1L α-In2Se3 (octahedral indium down)/zirconium carbide (100) interface / ML-r2SCAN+rVV10 with HSE06 band edges (remark: this method failed a lab check) / Schottky barrier Φ_n: -0.51 eV
Ba3Ru2NbO9 in P63/mmc / ML-r2SCAN, from the Fermi surface / mean intraband plasma frequency: 0.69 eV
LiCaScTe3 in P-3 / ML-r2SCAN / shear modulus G: 21.9 GPa
Co(0001) on LaGaO3(010) (orthorhombic perovskite structure) / ML-r2SCAN+rVV10 with HSE06 band edges / Schottky barrier Φ_n: 2.69 eV
Nb21S8 (100) on top of GST124 (0001) / ML-r2SCAN+rVV10 (remark: this method failed a lab check) / interfacial work of separation: 1.89 J/m²
boron (11-20) with an AlGa3N4 (010) [wurtzite (11-20)] overlayer / ML-r2SCAN+rVV10 with HSE06 band edges / barrier height for holes going from AlGa3N4 to B: -2.88 eV
1L lead iodide/bismuth (01-12) interface / ML-r2SCAN+rVV10 with HSE06 band edges (remark: this method failed a lab check) / Schottky barrier Φ_n: -0.09 eV
NiPt2Ge4 in R-3m / ML-r2SCAN / E_f: -0.30 eV per atom
magnesium (0001)/fluorite-type cadmium fluoride (110) stack / ML-r2SCAN+rVV10 (remark: this method failed a lab check) / interfacial work of separation: 1.82 J/m²
glassy GeAsTe (atomic ratio Ge:As:Te = 25:34:41) / ML-r2SCAN with HSE06's shift (remark: a learned potential made the glass; this method failed a lab check) / estimated optical band gap (Tauc): 0.61 eV
TcAu in P4/nmm, Au_Tc + Tc_Au antisite pair, charge: 0 / ML-r2SCAN / site-exchange energy for two neighboring atoms: 1.66 eV
Cu2AuAlO4 in I-42m / ML-r2SCAN / estimated energy band gap: 0.00 eV
YbMn5 in Cmmm, (010) surface / ML-r2SCAN / WF: 3.41 eV
MoTa/a-ZrO2 interface, with 7 interfacial O atoms per nm² / ML-r2SCAN (remark: a learned potential made the glass) / ideal work of separation with unrelaxed surfaces: 3.00 J/m²
glassy LaTe (atomic ratio La:Te = 58:42) / ML-r2SCAN+rVV10 (remark: a learned potential made the glass) / elastic modulus: 42.1 GPa
Cr7IrN16 in P-6 / ML-r2SCAN / E_f: -0.12 eV per atom